Task: estimate the ML-r²SCAN result for Ho4HfAl3Fe8 (space group P-6m2).
Answer: Drude plasma energy ħΩ_p 1.88 eV

Q: What does ML-r²SCAN give for In$_{3}$Se$_{2}$S$_{2}$ (space group No. 166)?
A: The Drude plasma energy ħΩ_p is 3.24 eV.

Task: estimate the ML-r²SCAN result for Sr6Cu2Au (space group Immm).
Answer: Drude plasma energy ħΩ_p 2.09 eV

Q: What does ML-r²SCAN give for Ti$_{3}$CoPd$_{2}$ (space group No. 123)?
A: The Drude plasma energy ħΩ_p is 3.81 eV.

Task: estimate the ML-r²SCAN result for ZrNb$_{5}$NiIr (space group No. 156).
Answer: Drude plasma energy ħΩ_p 3.24 eV

Task: estimate the ML-r²SCAN result for Ni$_{7}$Zn$_{2}$Al$_{2}$ (space group No. 44).
Answer: Drude plasma energy ħΩ_p 4.06 eV

Q: What does ML-r²SCAN give for Mn4Pd13Pt12Rh2 (space group I4)?
A: The Drude plasma energy ħΩ_p is 3.70 eV.

Task: estimate the ML-r²SCAN result for ScPd$_{6}$Ge$_{4}$ (space group No. 187).
Answer: Drude plasma energy ħΩ_p 3.31 eV

Task: estimate the ML-r²SCAN result for ZrTaCo$_{3}$Pd (space group No. 156).
Answer: Drude plasma energy ħΩ_p 2.10 eV

Task: estimate the ML-r²SCAN result for CePtGe$_{2}$ (space group No. 71).
Answer: Drude plasma energy ħΩ_p 2.15 eV

Q: What does ML-r²SCAN give for La$_{2}$CoP$_{3}$ (space group No. 225)?
A: The Drude plasma energy ħΩ_p is 2.83 eV.

Task: estimate the ML-r²SCAN result for ZrCrIn$_{5}$ (space group No. 123).
Answer: Drude plasma energy ħΩ_p 4.14 eV

Q: What does ML-r²SCAN, from the Fermi surface give for Ca$_{2}$Ni$_{2}$In (space group No. 15)?
A: The average plasma frequency is 2.80 eV.

Task: estimate the ML-r²SCAN result for TaV$_{4}$Mo (space group No. 216).
Answer: Drude plasma energy ħΩ_p 3.32 eV

Task: estimate the ML-r²SCAN result for CaSc3Cu2 (space group Pmc21).
Answer: Drude plasma energy ħΩ_p 2.00 eV

Task: estimate the ML-r²SCAN result for YTa$_{10}$Te (space group No. 47).
Answer: Drude plasma energy ħΩ_p 3.54 eV

Task: estimate the ML-r²SCAN result for La$_{4}$IrCu (space group No. 11).
Answer: Drude plasma energy ħΩ_p 2.35 eV

Q: What does ML-r²SCAN give for HfZrRu2H6 (space group Amm2)?
A: The Drude plasma energy ħΩ_p is 3.38 eV.

Q: What does ML-r²SCAN give for Sc$_{12}$Zn$_{3}$NiIr$_{2}$Pt$_{6}$ (space group No. 6)?
A: The Drude plasma energy ħΩ_p is 3.31 eV.

Task: estimate the ML-r²SCAN result for Ca$_{8}$Pt$_{2}$Au$_{3}$ (space group No. 65).
Answer: Drude plasma energy ħΩ_p 2.78 eV

Task: estimate the ML-r²SCAN result for Y$_{3}$Pd$_{4}$Ge$_{4}$ (space group No. 71).
Answer: Drude plasma energy ħΩ_p 3.36 eV

Task: estimate the ML-r²SCAN result for Zn$_{4}$Te$_{3}$Au$_{2}$O$_{3}$ (space group No. 127).
Answer: Drude plasma energy ħΩ_p 2.34 eV

Q: What does ML-r²SCAN give for LaRhFe (space group P-62m)?
A: The Drude plasma energy ħΩ_p is 2.21 eV.

Q: What does ML-r²SCAN give for V$_{3}$Sc$_{3}$C (space group No. 63)?
A: The Drude plasma energy ħΩ_p is 1.80 eV.

Q: What does ML-r²SCAN, from the Fermi surface give for ScMnPdPt (space group No. 119)?
A: The average plasma frequency is 4.03 eV.

Task: estimate the ML-r²SCAN result for MoCrSi$_{4}$ (space group No. 123).
Answer: Drude plasma energy ħΩ_p 1.71 eV

Q: What does ML-r²SCAN+rVV10, from the Fermi surface give for CaCuZn3 (space group Cmcm)?
A: The average plasma frequency is 5.69 eV.

Task: estimate the ML-r²SCAN result for Y$_{2}$Co$_{2}$Sn$_{2}$C (space group No. 12).
Answer: Drude plasma energy ħΩ_p 2.68 eV

Task: estimate the ML-r²SCAN result for Ba2FeCuGe2 (space group P-6m2).
Answer: Drude plasma energy ħΩ_p 1.89 eV

Task: estimate the ML-r²SCAN+rVV10 result for P$_{3}$PtSb$_{2}$ (space group No. 139).
Answer: Drude plasma energy ħΩ_p 6.60 eV

Task: estimate the ML-r²SCAN result for BaMg$_{2}$In$_{4}$Al (space group No. 166).
Answer: Drude plasma energy ħΩ_p 5.16 eV

Task: estimate the ML-r²SCAN result for Ca$_{3}$Mg$_{2}$Al$_{4}$ (space group No. 12).
Answer: Drude plasma energy ħΩ_p 3.35 eV